According to ML-r2SCAN+rVV10, Au$_5$LaSc$_4$ [P4/mmm, No. 123] has a minimum Drude plasma frequency over polarization directions of 2.8 eV.
At the ML-r²SCAN level, Co$_9$Mn$_2$V [P4/mmm, No. 123] shows a minimum Drude plasma frequency over polarization directions of 3.3 eV.
According to ML-r²SCAN, Ag$_2$CuIrPd$_2$Zr$_2$ [P-4m2, No. 115] has a minimum Drude plasma frequency over polarization directions of 3.7 eV.
According to ML-r²SCAN, Ga$_6$Ni$_6$Sr [Immm, No. 71] has a minimum Drude plasma frequency over polarization directions of 2.5 eV.
At the ML-r²SCAN level, Zr5PdZn4 [P4/mmm] shows a minimum Drude plasma frequency over polarization directions of 1.8 eV.
At the ML-r2SCAN+rVV10 level, P$_3$Y$_4$ [R-3m, No. 166] shows a minimum Drude plasma frequency over polarization directions of 1.0 eV.
At the ML-r²SCAN level, Ag$_4$Au$_{16}$Ca$_3$In$_3$ [I-42m, No. 121] shows a minimum Drude plasma frequency over polarization directions of 4.0 eV.
According to ML-r²SCAN, ordered Pt$_2$Sn$_{0.5}$Si$_{0.5}$ [R-3m, No. 166] has a minimum Drude plasma frequency over polarization directions of 5.5 eV.
At the ML-r²SCAN level, LaMg$_8$RhSc$_{10}$Ti$_3$ [P4/nmm, No. 129] shows a minimum Drude plasma frequency over polarization directions of 1.2 eV.
According to ML-r²SCAN, CuScSi [P6$_3$/mmc, No. 194] has a minimum Drude plasma frequency over polarization directions of 2.9 eV.
At the ML-r²SCAN level, Ba2GaZn3Cr4 [Cm] shows a minimum Drude plasma frequency over polarization directions of 1.2 eV.
At the ML-r²SCAN level, Au$_2$La$_3$Ti$_7$ [R-3m, No. 166] shows a minimum Drude plasma frequency over polarization directions of 1.9 eV.
According to ML-r²SCAN, Ba$_7$Ga$_2$Pd$_2$Sn$_8$ [P2$_1$/m, No. 11] has a minimum Drude plasma frequency over polarization directions of 0.8 eV.
At the ML-r²SCAN level, RhCuZn3 [Cmcm] shows a minimum Drude plasma frequency over polarization directions of 4.8 eV.
According to ML-r²SCAN, Ga$_3$Ge$_2$La$_3$Ni [P-62m, No. 189] has a minimum Drude plasma frequency over polarization directions of 2.6 eV.
According to ML-r²SCAN, AlMg$_2$Ni$_4$Pb [P-3m1, No. 164] has a minimum Drude plasma frequency over polarization directions of 4.3 eV.
According to ML-r²SCAN, MoAu2W3 [Pmc21] has a minimum Drude plasma frequency over polarization directions of 2.9 eV.
According to ML-r²SCAN, BiCu$_4$Rh$_4$ [I4/mmm, No. 139] has a minimum Drude plasma frequency over polarization directions of 3.7 eV.
According to ML-r²SCAN, RhSnV$_2$ [P4/mmm, No. 123] has a minimum Drude plasma frequency over polarization directions of 2.6 eV.
At the ML-r²SCAN level, In$_2$Pd$_7$Sr$_3$ [R-3m, No. 166] shows a minimum Drude plasma frequency over polarization directions of 2.8 eV.
According to ML-r²SCAN, AuHf$_2$Nb [P4/mmm, No. 123] has a minimum Drude plasma frequency over polarization directions of 4.6 eV.
According to ML-r²SCAN, AlMn$_3$Pt$_5$Ti$_5$ [Cmcm, No. 63] has a minimum Drude plasma frequency over polarization directions of 1.8 eV.
According to ML-r²SCAN, MgNiTi$_4$ [Cmcm, No. 63] has a minimum Drude plasma frequency over polarization directions of 1.7 eV.
According to ML-r²SCAN, Au$_2$SrV$_2$Y [P-3m1, No. 164] has a minimum Drude plasma frequency over polarization directions of 1.2 eV.
At the ML-r²SCAN level, CuLa2Ir [R-3m] shows a minimum Drude plasma frequency over polarization directions of 3.6 eV.
At the ML-r²SCAN level, Y3Au2Al4 [C2/m] shows a minimum Drude plasma frequency over polarization directions of 2.8 eV.
According to ML-r²SCAN, IrPtRh [Pmmn, No. 59] has a minimum Drude plasma frequency over polarization directions of 7.1 eV.
According to ML-r²SCAN, BIn$_2$NTa$_4$ [P-3m1, No. 164] has a minimum Drude plasma frequency over polarization directions of 2.6 eV.
At the ML-r²SCAN level, Bi$_2$La$_3$Sn$_9$ [Immm, No. 71] shows a minimum Drude plasma frequency over polarization directions of 2.8 eV.
At the ML-r²SCAN level, Hf6AuSb2 [P-62m] shows a minimum Drude plasma frequency over polarization directions of 1.6 eV.
According to ML-r²SCAN, Ag$_3$Ga$_2$PtZn$_6$ [P2$_1$/m, No. 11] has a minimum Drude plasma frequency over polarization directions of 5.1 eV.
At the ML-r²SCAN level, Bi$_3$GeLa$_2$Pt$_2$ [Cm, No. 8] shows a minimum Drude plasma frequency over polarization directions of 2.0 eV.